# Predictions of a model fitted to DFT for materials that may not exist (not calculations)

amorphous Sn66Zn19Fe15 oxide | ML-r2SCAN with HSE06's shift (remark: a learned potential made the glass; this method failed a lab check) | refractive index at 633 nm 2.074
amorphous Zr58La19Y15Sr8 oxide | ML-r2SCAN with HSE06's shift (remark: a learned potential made the glass; this method failed a lab check) | refractive index at 633 nm 2.086
amorphous Ta80Ti17Nb3 oxide | ML-r2SCAN with HSE06's shift (remark: a learned potential made the glass; this method failed a lab check) | refractive index at 633 nm 2.153
amorphous 47.6Al2O3–41.3ZrO2–11.1La2O3 (mol%) | ML-r2SCAN with HSE06's shift (remark: a learned potential made the glass; this method failed a lab check) | refractive index at 633 nm 1.885
amorphous P71N29 oxynitride with 53% N | ML-r2SCAN with HSE06's shift (remark: a learned potential made the glass; this method failed a lab check) | refractive index at 633 nm 1.923
amorphous Zr0.4Hf0.36La0.24O1.144N0.49 | ML-r2SCAN with HSE06's shift (remark: a learned potential made the glass; this method failed a lab check) | refractive index at 633 nm 2.349
amorphous 41SnO2–36.9SiO2–19.5ZrO2–2.6Ga2O3 (mol%) | ML-r2SCAN with HSE06's shift (remark: a learned potential made the glass; this method failed a lab check) | refractive index at 633 nm 1.843
amorphous Ge0.87Hf0.13O1.854N0.098 | ML-r2SCAN with HSE06's shift (remark: a learned potential made the glass; this method failed a lab check) | refractive index at 633 nm 1.744